Task: estimate the ML-DFT (r2SCAN) result for La2Hf2Cr7N5 (Pmma).
Answer: modulus of elasticity in shear 99 GPa

Q: What does ML-DFT-PBEsol give for tetragonal Hf$_2$Pd$_2$Sc (P4$_2$/mnm)?
A: The bulk modulus is 138 GPa.

Q: What does ML-DFT (r2SCAN) give for Ho3SnC (#63)?
A: The room-temperature resistivity is 57 μΩ cm.

Task: estimate the ML-r2SCAN with hybrid band edges result for Ge with a HfO$_2$ overlayer (remark: a learned potential made the glass; this method failed a lab check).
Answer: conduction band discontinuity (HfO$_2$ relative to Ge) 2.70 eV

Q: What does ML-r2SCAN with HSE06 band edges give for Nb3Sb on Ge(001) (remark: this method failed a lab check)?
A: The n-type barrier height is 0.54 eV.

Q: What does an ML model of a dielectric-dependent hybrid + spin-orbit coupling give for K0.5Na0.5Nb0.5Sb0.5O3/AgNb0.25Sb0.75O3 on AgNbO3(001) (remark: this method failed a lab check)?
A: The valence-band offset (K$_{0.5}$Na$_{0.5}$Nb$_{0.5}$Sb$_{0.5}$O$_3$ minus AgNb$_{0.25}$Sb$_{0.75}$O$_3$) is -0.96 eV.

Q: What does ML-r2SCAN+U give for cubic Ba$_2$BiFeO$_6$ (Fm$\bar{3}$m) (calculated at 300 K)?
A: The isotopically pure lattice thermal conductivity is 4.9 W/mK.

Q: What does ML-DFT (r2SCAN) give for (WO$_3$)$_{0.97}$(TeO$_2$)$_{0.03}$ glass (remark: a learned potential made the glass)?
A: The zero-frequency dielectric constant is 12.9.